# Output of a DFT surrogate for possibly hypothetical materials

Calculations on the (001) facet of Y₄Zr₃O₁₂ [C2/m, #12] with ML-r2SCAN yield a surface energy of 1.09 J/m2.